These calculated values have been blurred a little, so none is exact

Task: estimate the approximate HSE06 result for a vacancy of O next to a vacancy of Sr in tetragonal SrTiO3 in I4/mcm (remark: sensitive to the host's soft mode; the perfect host can distort, which the reference lacks; the host may rearrange around v_O–v_Sr(+2); the host may rearrange around v_Sr(0)).
Answer: binding energy (positive if they attract) (v_O(+2) + v_Sr(0) → v_O–v_Sr(+2)) 0.12 eV

Task: estimate the approximate HSE06 result for Fe on the Ga sublattice with N at a site normally held by O as its nearest neighbour in monoclinic Ga2O3.
Answer: association energy for Fe_Ga(0) + N_O(-1) → Fe_Ga–N_O(-1) -0.08 eV

Task: estimate the approximate HSE06 result for Si on Zr's site next to a vacancy of O in monoclinic ZrO2 in P21/c.
Answer: binding energy when E_F lies at mid-gap 1.03 eV

Q: What does approximate HSE06 give for the first-neighbour pair formed by the Ga-on-Ge substitution and the N-on-O substitution in tetragonal GeO2?
A: The binding energy for all-neutral constituents is 0.12 eV.

Q: What does approximate HSE06 give for migration of interstitial B in HfSiO4 in I41/amd (zircon-type, charge -1)?
A: The migration energy (along [0 1 0]) is 1.7 eV.

Q: What does approximate HSE06 give for interstitial K atoms in the +1 charge state in ZrSiO4 (zircon-type)?
A: The hopping barrier for long-range diffusion (along [0 0 1]) is 0.19 eV.

Q: What does approximate HSE06 give for N substituting for O paired with N occupying one O site at nearest-neighbour distance in crystalline InGaZnO4, with Ga and Zn ordered in rows (remark: N_O–N_O(+4) can rearrange into a lower defect; N_O–N_O(+4) may not be converged; N_O–N_O(+3) may not be converged)?
A: The transition level above valence band (+4/+3) is 1.05 eV.

Task: estimate the approximate r2SCAN result for Ge in interstitial configuration [0] in Si (diamond-cubic).
Answer: migration barrier (in all three dimensions) 0.51 eV

Q: What does approximate HSE06 give for the N vacancy beside a Zr atom occupying an Al site in wurtzite AlN (remark: Zr_Al–v_N(+4) may not be converged; at or just beyond a band edge in HSE06)?
A: The energy of the +4/+3 transition above the valence band top is -0.38 eV.

Q: What does approximate HSE06 give for C on Si's site next to C on Si's site in α-quartz SiO2 (remark: the host may rearrange around C_Si–C_Si(-2); some electrons of C_Si–C_Si(-2) may be the host's own; some electrons of C_Si(-2) may be the host's own; the host may rearrange around C_Si(-2))?
A: The binding energy associated with C_Si(-2) + C_Si(0) → C_Si–C_Si(-2) is 1.58 eV.

Task: estimate the approximate r2SCAN result for Ge migration by the interstitial mechanism in ZnS in F-43m (zinc-blende, charge 0).
Answer: migration barrier (in all three dimensions) 0.94 eV

Q: What does approximate HSE06 give for the 1NN complex of the Ta-on-Hf substitution with an empty Hf lattice site in HfZrO4 in Pc (an ordered alloy) (remark: the host may rearrange around Ta_Hf–v_Hf(+1); the host may rearrange around Ta_Hf–v_Hf(0))?
A: The ε(+1/0) above the valence band maximum is 1.7 eV.

Task: estimate the approximate HSE06 result for a magnesium atom occupying a gallium site paired with a gallium vacancy in zinc-blende GaAs (remark: Mg_Ga–v_Ga can rearrange into a lower defect; v_Ga can rearrange into a lower defect).
Answer: binding energy (positive if they attract) (Mg_Ga(-1) + v_Ga(-1) → Mg_Ga–v_Ga(-2)) 0.23 eV

Q: What does approximate HSE06 give for Hf on Al's site next to Si on Al's site in α-Al2O3?
A: The reaction energy gain for Hf_Al(-1) + Si_Al(-1) → Hf_Al–Si_Al(-2) is 2.08 eV.

Task: estimate the approximate HSE06 result for the nearest-neighbour configuration of a single O vacancy and a vacancy on the Be sublattice in wurtzite BeO.
Answer: -1/-2 level relative to the VBM 6.01 eV

Task: estimate the approximate HSE06 result for Al on C's site next to O on C's site in cubic diamond (C).
Answer: ε(0/-1) above the valence band maximum 2.95 eV